Machine-learning estimates, not calculations

Calculations on a film of body-centered cubic Ta(110) on rhombohedral KBrO₃(112̄0) with surrogate r2SCAN+rVV10 (remark: this method failed a lab check: work of separation) yield a work of separation of 6.8 J/m². With surrogate r2SCAN+rVV10, we obtain for Pm-3m VIr3(111) on P63/mmc Mo2GaC(0001) a work of separation of 5.9 J/m². Calculations on a film of Ce(111) on Sr₂TiO₄(001) with surrogate r2SCAN+rVV10 (remark: this method failed a lab check: a work of adhesion's change between two substrates) yield a work of separation of 1.7 J/m². With surrogate r2SCAN+rVV10, we obtain for a film of tetragonal Nb₄N₅(001) on bcc Cr(100) a work of separation of 2.5 J/m².